These calculated values have been blurred a little, so none is exact

gallium mononitride (P6_3mc, no. 186), Pd_i diffusion, wurtzite, net charge 0 by approximate r2SCAN meta-GGA => migration energy in the (0 0 1) plane 0.75 eV
zinc(II) sulfide (F-43m, no. 216), H_i diffusion, zinc-blende, singly positive by approximate r2SCAN meta-GGA => migration energy (E_m) for three-dimensional transport 0.41 eV
β-trisilicon tetranitride, antisite silicon on the nitrogen sublattice complexed with a titanium-on-silicon substitution by approximate HSE06 hybrid DFT => E_b (> 0 is attractive) for Si_N[2+] + Ti_Si[0] → (Si_N–Ti_Si)[2+] 1.6 eV
dicopper oxide (Pn-3m, no. 224), Zr_i diffusion, cuprite, doubly positive by approximate r2SCAN meta-GGA (remark: r2SCAN's barrier changed by -0.39 eV from the smaller supercell to the larger, so it may not be converged in the cell's size; In r2SCAN another form that isn't compact lies up to 0.2 eV below the one that the barrier counts from; The lowest form's or the saddle's largest moves, in the smaller cell and then in HSE06, add up to over 0.8 Å, so HSE06's value is less sure; At the highest saddle the closed shell isn't the lowest electronic state) => migration energy (E_m) for three-dimensional transport 0.57 eV
indium monophosphide (F-43m, no. 216), Li_i diffusion, zinc-blende, singly positive by approximate r2SCAN meta-GGA => migration energy (E_m) for three-dimensional transport 0.33 eV
4H-carborundum, fluorine-on-carbon substitution complexed with a phosphorus-on-silicon substitution by approximate HSE06 hybrid DFT => (2+/+) double donor level above the valence band 1.78 eV
monoclinic ZrO2 (P21/c), Sr on Zr's site next to a vacancy of O by approximate HSE06 hybrid DFT => (−/2−) double acceptor level above the valence band 4.79 eV
corundum (aluminium oxide), calcium-on-aluminum substitution complexed with a calcium-on-aluminum substitution by approximate HSE06 hybrid DFT => E_b (> 0 is attractive) for Fermi level at the conduction band minimum -0.57 eV
indium gallium zinc oxide (P2/m, no. 10), tin-on-indium substitution complexed with an interstitial fluorine atom, ordered alloy phase by approximate HSE06 hybrid DFT (remark: Sn_In–F_i(+2) can rearrange into a lower defect; Sn_In–F_i(+1) is lower with its parts further apart; the host may rearrange around Sn_In–F_i(+1); Sn_In–F_i can rearrange into a lower defect) => (2+/+) double donor level above the valence band -0.69 eV
zinc-blende GaAs (F-43m), B on Ga's site next to interstitial H by approximate HSE06 hybrid DFT => E_b (> 0 is attractive) for B_Ga[0] + H_i[−] → (B_Ga–H_i)[−] 0.97 eV
HfZrO4 (Pc), Sc on Hf's site next to Y on Zr's site, an ordered alloy by approximate HSE06 hybrid DFT (remark: the host may rearrange around Sc_Hf–Y_Zr(+2); the host may rearrange around Sc_Hf–Y_Zr(+1)) => (2+/+) double donor level below the conduction band 4.6 eV
monoclinic HfO2 (P21/c), Si on Hf's site next to Sr on Hf's site by approximate HSE06 hybrid DFT (remark: the host may rearrange around Si_Hf–Sr_Hf(0); the host may rearrange around Sr_Hf(0)) => E_b (> 0 is attractive) for neutral pair from neutral constituents 1.56 eV
monoclinic gallia, fluorine-on-oxygen substitution complexed with an indium-on-gallium substitution by approximate HSE06 hybrid DFT => E_b (> 0 is attractive) for F_O[+] + In_Ga[0] → (F_O–In_Ga)[+] -0.16 eV
α-quartz silicon(IV) oxide (P3_221, no. 154), magnesium-on-silicon substitution complexed with a magnesium-on-silicon substitution by approximate HSE06 hybrid DFT (remark: Mg_Si–Mg_Si can rearrange into a lower defect) => (0/−) acceptor level above the valence band 2.63 eV
calcium difluoride (Fm-3m, no. 225), Ni_i diffusion, fluorite-type, doubly positive, unpaired electrons: 2 by approximate r2SCAN meta-GGA => migration energy (E_m) for three-dimensional transport 2.08 eV
w-aluminium nitride, germanium-on-aluminum substitution complexed with a silicon-on-aluminum substitution by approximate HSE06 hybrid DFT => (2+/0) transition level above the valence band 4.41 eV
zincblende zinc monoselenide (F-43m, no. 216), aluminum-on-zinc substitution complexed with a nitrogen-on-selenium substitution by approximate HSE06 hybrid DFT => E_b (> 0 is attractive) for neutral pair from neutral constituents 3.08 eV
BN (F-43m), Sb migration by the interstitial mechanism, zinc-blende, charge +3 by approximate r2SCAN meta-GGA (remark: r2SCAN's barrier changed by -0.38 eV from the smaller supercell to the larger, so it may not be converged in the cell's size) => migration energy (E_m) for three-dimensional transport 6.14 eV
rocksalt magnesium monoxide, boron-on-magnesium substitution complexed with a nitrogen-on-oxygen substitution by approximate HSE06 hybrid DFT => E_b (> 0 is attractive) for B_Mg[+] + N_O[−] → (B_Mg–N_O)[0] 2.33 eV
wurtzite ZnO (P63mc), In on Zn's site next to N on O's site by approximate HSE06 hybrid DFT => (+/0) donor level above the valence band 0.44 eV
HfSiO4 (I41/amd), Al on Si's site next to La on Hf's site by approximate HSE06 hybrid DFT (remark: Al_Si–La_Hf can rearrange into a lower defect) => E_b (> 0 is attractive) for Al_Si[0] + La_Hf[−] → (Al_Si–La_Hf)[−] 0.08 eV
elemental silicon (Fd-3m, no. 227), N_i diffusion, diamond-cubic, singly positive by approximate r2SCAN meta-GGA (remark: The lowest form's or the saddle's largest moves, in the smaller cell and then in HSE06, add up to over 0.8 Å, so HSE06's value is less sure) => migration energy barrier along the [0 1 1] direction 1.01 eV
tin(IV) oxide (P4_2/mnm, no. 136), Ca_i diffusion, rutile, doubly positive by approximate r2SCAN meta-GGA => migration energy barrier along the [0 0 1] direction 0.26 eV
tetragonal SrTiO3 (I4/mcm), Al on Ti's site next to a vacancy of O by approximate HSE06 hybrid DFT (remark: sensitive to the host's soft mode; the perfect host can distort, which the reference lacks) => E_b (> 0 is attractive) for Fermi level in the middle of the gap 0.33 eV